A fitted model's guesses for possibly hypothetical materials:

## Mn2 O6 Tb1 in P-31m
ML-r2SCAN meta-GGA results
bulk modulus: 173 GPa

## Cr2 Cs1 H1 O9 P2 in Cc
ML-r2SCAN+U results
bulk modulus: 91 GPa

## As1 Bi1 Sc4 Ta2 in P-6m2
ML-r2SCAN meta-GGA results
bulk modulus: 94 GPa

## Am1 B4 Cr3 O12 in C2
ML-r2SCAN+U results
bulk modulus: 188 GPa

## Mn4RhTa in P4/mmm
ML-r2SCAN meta-GGA results
bulk modulus: 124 GPa

## O8 Pa3 U1 in R-3m
ML-r2SCAN meta-GGA results
bulk modulus: 193 GPa

## S1 Se3 Sn2 in Pm
ML-r2SCAN+rVV10 results
bulk modulus: 34.0 GPa

## Be3 V2 Zr3 in P4mm
ML-r2SCAN meta-GGA results
bulk modulus: 107 GPa

## Y5LaC4 in C2/m
ML-r2SCAN meta-GGA results
bulk modulus: 70 GPa

## Al7 Cr1 O12 in P1
ML-r2SCAN+U results
bulk modulus: 244 GPa

## Co2 Cu1 Se3 in P-1
ML-r2SCAN meta-GGA results
bulk modulus: 54 GPa

## Ga8 Hf1 Mn4 in I4/mmm
ML-r2SCAN meta-GGA results
bulk modulus: 94 GPa

## Ca1 F8 Mo8 N8 Se8 Sn7 in Cm
ML-r2SCAN+rVV10 results
bulk modulus: 55 GPa

## Nb7AsSi8O32 in Cm
ML-r2SCAN meta-GGA results
bulk modulus: 180 GPa

## ZrSi2O6 in P-31m
ML-r2SCAN meta-GGA results
bulk modulus: 271 GPa

## La1 Mg5 Pd1 in Cmcm
ML-r2SCAN meta-GGA results
bulk modulus: 47.5 GPa